Surrogate-model predictions

## CoGa₃(111)/Cr(100) stack
ML-estimated r²SCAN+rVV10 results
work of separation: 2.98 J/m²

## Fm-3m Ni(110) on Fm-3m Cu(111)
ML-estimated r²SCAN+rVV10 results
work of separation: 3.48 J/m²

## Mo₂N(101)/NbSe₂(0001) stack
ML-estimated r²SCAN+rVV10 results
work of separation: 2.43 J/m²

## In(101)/BaO-ended cubic perovskite-type BaTiO₃(001)
ML-estimated r²SCAN+rVV10 results
remark: this method failed a lab check: a work of adhesion's change between two substrates
work of separation: 0.49 J/m²

## P6/mmm TaB2(10-11) on P63/mmc WS2(0001)
ML-estimated r²SCAN+rVV10 results
remark: this method failed a lab check: work of separation
work of separation: 0.39 J/m²

## cubic C(100)/BiOCl(001) stack
ML-estimated r²SCAN+rVV10 results
work of separation: 0.44 J/m²

## P63/mmc Zr2InN(10-10) on Im-3m Nb(110)
ML-estimated r²SCAN+rVV10 results
work of separation: 2.04 J/m²

## NbB(010)/rhombohedral CuAlO₂(011̄2) stack
ML-estimated r²SCAN+rVV10 results
remark: this method failed a lab check: work of separation
work of separation: 1.87 J/m²

## HoTl(111)/Ta₃B₂(100) stack
ML-estimated r²SCAN+rVV10 results
work of separation: 3.34 J/m²

## InP(110)/cubic BN(110) stack
ML-estimated r²SCAN+rVV10 results
work of separation: 0.28 J/m²

## PtSe₂(0001)/TaNi₃(001) stack
ML-estimated r²SCAN+rVV10 results
work of separation: 1.85 J/m²

## Mo₂GaC(101̄0)/CuAu(101) stack
ML-estimated r²SCAN+rVV10 results
work of separation: 1.94 J/m²

## Cu₃Al(001)/NdS(100) stack
ML-estimated r²SCAN+rVV10 results
work of separation: 1.7 J/m²

## AlNbO₄(201̄)/Mg₂SiO₄(100) stack
ML-estimated r²SCAN+rVV10 results
work of separation: 0.93 J/m²

## TbVO₄(110)/AlN(101̄0) stack
ML-estimated r²SCAN+rVV10 results
work of separation: 1.74 J/m²

## Li(110)/ZnSnP₂(110) stack
ML-estimated r²SCAN+rVV10 results
remark: this method failed a lab check: work of separation
work of separation: 1.84 J/m²

## Pnma PtSi(100) on Fm-3m Pd(111)
ML-estimated r²SCAN+rVV10 results
work of separation: 3.88 J/m²

## Pmmm KAuO2(011) on P42/mnm TiO2(100)
ML-estimated r²SCAN+rVV10 results
work of separation: 0.73 J/m²

## P42/mnm V8N(110) on F-43m ZnTe(110)
ML-estimated r²SCAN+rVV10 results
remark: this method failed a lab check: work of separation
work of separation: 2.11 J/m²

## Cmce Ga(111) on P4/mbm Ta3B2(100)
ML-estimated r²SCAN+rVV10 results
work of separation: 3.47 J/m²

## Re(0001)/NbSe₃(101̄) stack
ML-estimated r²SCAN+rVV10 results
work of separation: 1.56 J/m²

## VNi₃(001)/TbZn(110) stack
ML-estimated r²SCAN+rVV10 results
work of separation: 3.63 J/m²

## CuAu(101)/rock salt-type LiCl(001)
ML-estimated r²SCAN+rVV10 results
remark: this method failed a lab check: a work of adhesion's change between two substrates
work of separation: 0.4 J/m²

## CuGaS₂(101)/Ca₃WO₆(001) stack
ML-estimated r²SCAN+rVV10 results
work of separation: 1.17 J/m²